Surrogate-model predictions

[ML-predicted HSE06] θ-Al2O3, tantalum at an aluminum site beside a Mg_Al substitution: binding energy (positive if they attract) (Fermi level at the valence band's top) = 0.36 eV
[estimated HSE06] 4H-SiC, Ga_C-N_C pair (remark: shallow levels aren't counted): +1/0 thermodynamic level (from VBM) = 0.79 eV